Rough figures, taken from calculations and perturbed at random.

For sample 4 of the junction between amorphous Ti₀.₅₀Si₀.₅₀ and the underlying Si with one Sb atom in an interstice of the film (site 1, coordination shell of 2 Ti and 8 Si), approximate r2SCAN (VASP, relaxed, spin orbit: False) gives the shift of the electron barrier as about 0.00 eV.
The short answer is that the approximate HSE binding energy (positive if they attract) (between neutral defects) for F on O's site next to interstitial O in HfO2 (Pca21) (remark: the host may rearrange around F_O–O_i(0)) is 3.98 eV.
Density functional theory with approximate r2SCAN+rVV10 with HSE06 band edges puts the conduction offset (film less substrate) for cubic Bi₄Si₃O₁₂ (110) with a trigonal La₂O₃ (0001) overlayer at 0.7 eV.
The short answer is that the approximate r²SCAN partition energy (inside In0.5Ga0.5P less inside GaAs) for B_Ga or B_In at the In₀.₅Ga₀.₅P/GaAs(001) interface (1.56×10¹⁴ per cm²) is 0.1 eV.
The table lists the approximate r2SCAN+rVV10 with HSE06 band edges valence offset (film less substrate) for orthorhombic SrGd₂O₄ (101) with an orthorhombic InGaN₂ (010) [wurtzite (10-10)] overlayer (remark: 4f levels left out) as 2.0 eV.
For tetragonal BaTe₂ (112) with a tetragonal InGaP₂ (100) [zincblende (110)] overlayer, the approximate r2SCAN+rVV10 with HSE06 band edges valence offset (film less substrate) is -0.3 eV.
The conduction offset (film less substrate) obtained with approximate r2SCAN+rVV10 with HSE06 band edges for cubic Cu₃NbS₄ (100) with a cubic SrTiO₃ (100) overlayer is about 0.66 eV.
For the transition level above valence band (+1/-3) of Nb on Ti's site next to a vacancy of Ti in rutile TiO2 (P42/mnm) (remark: sensitive to the host's soft mode; the host may rearrange around Nb_Ti–v_Ti(+1)), approximate HSE yields 1.6 eV.
Question: For Mg in place of Ga or In at the interface of In0.5Ga0.5P on GaAs(001) (1.56×10¹⁴ per cm²), what is the energy relative to the main interface site (in place of Ga, in the interior of GaAs) in approximate r²SCAN? Answer: about 0.14 eV.
We consider a N–Sn defect pair (N_{O}–Sn_{Ga}) in β-gallium(III) oxide (#12), for which the approximate HSE transition level above valence band (+1/0) is about 1.76 eV.
For reference, the approximate r²SCAN top of the highest hop in which the guest moves for diffusion of the Cl_{Se}-V_{Se} complex in zinc-blende ZnSe (#216, 3+ charge state) (remark: The guest and the vacancy have formal charges of one sign, so they may repel, and be kept together only by the definition) is 0.75 eV.
For the hole barrier from the first layer into the second of ZnSe0.0625Te0.9375/In0.75Ga0.25As on In0.75Ga0.25As(110), approximate HSE06+SOC yields -0.09 eV.
Note on the Rh(Cd) alloy at 700 K: free energy of segregation to grain boundaries with approximate r²SCAN is about -0.49 eV.
In this work, the unrelaxed work of separation for a crystalline Ag₃Pt/a-ZrO₂ stack, interfacial oxygen 4.5 nm⁻² (remark: a learned potential made the glass) at the approximate r²SCAN level is 2.21 J/m².
